Learned estimates of DFT results for known or invented materials.

According to ML-r²SCAN+rVV10, amorphous Ta70Nb19La11 oxide (remark: a learned potential made the glass) has a mass density ρm of 6.81 g/cm³.
At the ML-r²SCAN+rVV10 level, amorphous B48Sn28Ga19Al5 oxide (remark: a learned potential made the glass) shows a mass density ρm of 4.24 g/cm³.
At the ML-r²SCAN+rVV10 level, melt-quenched amorphous SnO₂-ZnO-In₂O₃-Ga₂O₃ (35.2 mol% ZnO, 9.7 mol% In₂O₃ and 4 mol% Ga₂O₃, balance SnO₂) (remark: a learned potential made the glass) shows a mass density ρm of 6.37 g/cm³.
According to ML-r²SCAN+rVV10, melt-quenched amorphous Zr₀.₆₆Hf₀.₂₆Y₀.₀₈OxNy (N/(N+O) = 0.5) (remark: a learned potential made the glass) has a mass density ρm of 6.69 g/cm³.
According to ML-r²SCAN+rVV10, melt-quenched amorphous Zr₀.₅₃Hf₀.₄₇OxNy (N/(N+O) = 0.34) (remark: a learned potential made the glass) has a mass density ρm of 7.64 g/cm³.
According to ML-r²SCAN+rVV10, amorphous In44Ti44Ga12 oxide (remark: a learned potential made the glass) has a mass density ρm of 5.44 g/cm³.
According to ML-r²SCAN+rVV10, melt-quenched amorphous Lu₂O₃-HfO₂-SiO₂ (35.1 mol% Lu₂O₃ and 12.2 mol% SiO₂, balance HfO₂) (remark: a learned potential made the glass) has a mass density ρm of 8.78 g/cm³.
At the ML-r²SCAN+rVV10 level, amorphous Cu60Si40 oxide (remark: a learned potential made the glass) shows a mass density ρm of 3.84 g/cm³.